Estimated by a model fitted to DFT

When a Rh2P (111)/SrTe (100) junction is calculated with ML-r²SCAN+rVV10 (remark: this method failed a lab check: work of separation), the work of separation (WoS) is 1.09 J/m².
When P-3m1 TiS2(0001) on P42/nmc ZrO2(101) is calculated with ML-r²SCAN+rVV10, the work of separation (WoS) is 0.34 J/m².
When a Ba2CaWO6 (112)/InGaP2 (100) [zincblende (110)] junction is calculated with ML-r²SCAN+rVV10, the work of separation (WoS) is 0.97 J/m².
When I4/mcm Cr5B3(001) on R-3m Sr3V2O8(01-12) is calculated with ML-r²SCAN+rVV10 (remark: this method failed a lab check: work of separation), the work of separation (WoS) is 1.59 J/m².
When an Ir (100)/TiAl (110) junction is calculated with ML-r²SCAN+rVV10, the work of separation (WoS) is 5.81 J/m².
When Be (0001)/Mn5Si3-type Ti5Si3 (10−10) is calculated with ML-r²SCAN+rVV10 (remark: this method has passed no lab check, and failed one on pairs that react), the interfacial cleavage energy is 3.15 J/m².
We ran ML-r²SCAN+rVV10 on P63/mmc Co(10-10) on Pm-3m MgAg(100) and found that its work of separation (WoS) is 2.72 J/m².
We ran ML-r²SCAN+rVV10 on an Ag3PS4 (010)/SrMg2N2 (0001) junction and found that its work of separation (WoS) is 1.03 J/m².
When a TmIn3 (100)/AlSb (110) junction is calculated with ML-r²SCAN+rVV10 (remark: this method failed a lab check: work of separation), the work of separation (WoS) is 1.25 J/m².
We ran ML-r²SCAN+rVV10 on an Ir (100)/SiO2 (101) (P43212) junction (remark: this method failed a lab check: work of separation) and found that its work of separation (WoS) is 2.01 J/m².
We ran ML-r²SCAN+rVV10 on a Li (100)/SiC (100) (F-43m) junction (remark: this method failed a lab check: work of separation) and found that its work of separation (WoS) is 3.66 J/m².
We ran ML-r²SCAN+rVV10 on a RhTe (10-11)/BaO (100) junction (remark: this method failed a lab check: work of separation) and found that its work of separation (WoS) is 0.89 J/m².
When a Cu6Sn5 (001)/ZrC (100) junction is calculated with ML-r²SCAN+rVV10, the work of separation (WoS) is 2.07 J/m².
We ran ML-r²SCAN+rVV10 on I-42m Cu2ZnGeSe4(101) on I4/mmm BaO2(001) and found that its work of separation (WoS) is 0.38 J/m².
When Fm-3m ZrC(100) on I4/mcm Ta2B(101) is calculated with ML-r²SCAN+rVV10, the work of separation (WoS) is 3.32 J/m².
We ran ML-r²SCAN+rVV10 on a RbCaF3 (100)/MgSe2 (100) junction and found that its work of separation (WoS) is 0.56 J/m².
We ran ML-r²SCAN+rVV10 on Zr (0001)/orthorhombic perovskite-type LaScO3 (001) (remark: this method failed a lab check: a work of adhesion's change between two substrates) and found that its interfacial cleavage energy is 2.14 J/m².
When a ScPdSb (100)/Ba2PdF6 (100) junction is calculated with ML-r²SCAN+rVV10, the work of separation (WoS) is 1.65 J/m².
When a LaGa2 (10-12)/TaN (11-20) (P-62m) junction is calculated with ML-r²SCAN+rVV10, the work of separation (WoS) is 2.17 J/m².
We ran ML-r²SCAN+rVV10 on an AgCl (110)/ScNiBi (110) junction and found that its work of separation (WoS) is 1.46 J/m².
We ran ML-r²SCAN+rVV10 on a TaSi2 (0001)/ZnGeO3 (0001) junction (remark: this method failed a lab check: work of separation) and found that its work of separation (WoS) is 1.51 J/m².
We ran ML-r²SCAN+rVV10 on a hexagonal NbN (10-11)/Re (10-10) junction and found that its work of separation (WoS) is 4.61 J/m².
When a MnGa (001)/ScGe (001) junction is calculated with ML-r²SCAN+rVV10, the work of separation (WoS) is 2.68 J/m².
When a MgAu (110)/LiBr (100) junction is calculated with ML-r²SCAN+rVV10 (remark: this method failed a lab check: work of separation), the work of separation (WoS) is 0.36 J/m².